# Properties predicted by machine learning for materials that may not exist

[ML-DFT (r2SCAN)] LaSc₃Bi₂Te₂S₇ (P4̄2c) (remark: without LO-TO splitting): highest-frequency Γ mode without LO–TO splitting = 331 cm⁻¹
[ML-r2SCAN+rVV10 with HSE06 band edges] I4/m Nb5Se4(110) on R3m Sb2TeSe2(0001) (remark: this method failed a lab check): n-SBH = -0.30 eV
[ML-r2SCAN+rVV10] Sc2BeBSe (P-6m2): plasma frequency ωp = 3.76 eV
[ML-r2SCAN+rVV10] La₄AgTe₁₂ (Cm): estimated band gap Eg = 0.00 eV
[ML-DD-RSH-CAM] TbMoO₄F (C2/m), F-site vacancy (remark: further charges may be stable; 4f levels left out): ε(+/0) − Ev = 5.72 eV
[ML-r2SCAN+rVV10 with HSE06 band edges] SiO₂(111) (α-cristobalite structure) with a Zn(0001) overlayer: n-SBH = 4.68 eV
[ML-DFT (PBEsol)] Mn₂Co₂CuSnGe₄ (P6/mmm): heat of formation = -0.10 eV per atom
[ML-DFT (r2SCAN)] Ca₄Cd₃H₁₄ (P6̄2m): ion-clamped dielectric constant (r²SCAN) = 4.51
[ML-r2SCAN+rVV10 with HSE06 band edges] SiSeS (Cmmm), substitutional Fe on the Si site (remark: further charges may be stable): ε(+/0) − Ev = 0.16 eV
[an ML model of an optimally tuned hybrid with spin-orbit coupling] CaSc2Te4 (Imma): estimated band gap Eg = 1.03 eV
[ML-r2SCAN+rVV10 with HSE06 band edges] TiAl₃(112) (I4/mmm) on GeO₂(101̄0) (P3₁21) (remark: this method failed a lab check): n-SBH = 0.75 eV
[ML-DFT (r2SCAN)] YTm₃S₆(301̄) (P2₁/m) (remark: 4f levels left out): ionisation energy = 6.30 eV
[ML-r2SCAN+rVV10] BaSi₂S₅ (Fd3̄m): valence-band hole effective mass = 1.89 m₀
[ML-DFT (r2SCAN)] ordered Ba₁.₇₅Sr₀.₂₅Bi₂Se₃O₂ (P1̄), temp. 300 K: lattice contribution to thermal conductivity in the isotopically pure limit = 0.86 W/m·K
[ML-r2SCAN with HSE06's shift] a-Al₆As₁₄Se₅₁S₂₉ (at.%) (remark: a learned potential made the glass; this method failed a lab check): estimated band gap energy by the Tauc method = 1.61 eV
[ML-DFT (r2SCAN)] amorphous Al₂O₃ with a CoY overlayer (remark: a learned potential made the glass): unrelaxed interfacial separation energy per unit area = 2.76 J/m²
[ML-r2SCAN+rVV10 with HSE06 band edges] BiOI monolayer/Ti(0001) interface (remark: this method failed a lab check): n-SBH = -0.64 eV
[ML-DFT (r2SCAN)] MnGeN₃(111̄) (C2/c): γ_surf = 1.11 J/m²
[ML-r2SCAN+rVV10 with HSE06 band edges] Fm-3m SrS(100) on I-42d ZnSnP2(100): valence band offset ΔEv (positive if lower in the substrate) = -0.91 eV
[ML-DFT (r2SCAN)] Nb₄RhNi (Cmm2): estimated band gap Eg = 0.00 eV
[ML-r2SCAN+rVV10] a-Bi₂O₃–BaO–La₂O₃–Nb₂O₅ (32.6 mol% Bi₂O₃, 45 mol% BaO, 17.8 mol% La₂O₃, 4.7 mol% Nb₂O₅) (remark: a learned potential made the glass): formation energy per atom (E_form) = -2.43 eV per atom
[ML-GW (G₀W₀@r2SCAN)] Ba24NiMo7O48 (P1): estimated band gap Eg = 1.86 eV
[ML-DFT (r2SCAN)] RuO2 on InGaP2(110): interfacial energy σ = -2.60 J/m²
[ML-DFT (r2SCAN)] MgSr₃O₄ (Pmn2₁), pair of Mg_Sr and Sr_Mg antisite defects, charge: 0: site-exchange energy for two neighboring atoms = 0.93 eV
[ML-r2SCAN+rVV10] Pd(111) on C-ended Ti3AlC(111) (antiperovskite structure) (remark: this method failed a lab check): work of separation = 4.79 J/m²
[ML-DFT (r2SCAN)] a-Ti₆₀Si₁₂C₁₁H₁₇ (at.%, mass density 2.239 g cm⁻³) (remark: a learned potential made the glass): static relative permittivity εr = 16.2
[ML-DFT (r2SCAN)] Rb₂Zr(BO₃)₂ (R3̄m) (remark: without LO-TO splitting): highest-frequency Γ mode without LO–TO splitting = 1277 cm⁻¹
[an ML model of a dielectric-dependent hybrid + spin-orbit coupling] NaNbO₃/SrGeO₃ on a (001) NaNbO₃ substrate (remark: this method failed a lab check): valence band offset ΔEv (positive if lower in the second layer) = -0.31 eV
[ML-DFT (r2SCAN)] TiCu2Al on Ge(110): interfacial energy σ = 0.89 J/m²
[ML-r2SCAN+rVV10] SiO₂(110) (I4̄2d) with a NdZn(111) (Pm3̄m) overlayer, fit 4 (remark: this method failed a lab check): work of separation = 2.42 J/m²
[ML-r2SCAN+rVV10] Pu₅Sn₆Pb₄Br₅ (R3̄m): estimated band gap Eg = 0.00 eV
[ML-hybrid DFT (HSE06)] Ca3Cu2O4I2 (I4/mmm): electronic dielectric constant = 4.58